Estimates, from a fitted model

For each compound: ML-estimated enthalpy of formation [eV/at.]; ML-estimated Debye characteristic temperature [K]; ML-estimated bulk modulus [GPa]
Y6ScGa6, -0.70 310 71
Fe2O7Ir2, -1.2 456 252
Ce0.7Nd0.3O1.9, -3.8 430 177
Ag3SbSe3, -0.18 116 26.4
La2Pb5, -0.60 152 49.3
HgLa2O9V2, -2.8 323 97
Si2Sb2Se6S, -0.41 182 24.3
YW2, 0.04 279 171
LaS3, -1.7 282 54
AsS3Cl2F15, -1.6 164 8.5
Te4Sb3, -0.12 161 36.1
GdPd3Pt5, -0.45 251 204
CrZn2O5, -1.7 366 64
YbAgSnF8, -3.0 257 46.9
LaNaO2, -3.0 380 78
Au3O4, -0.05 245 99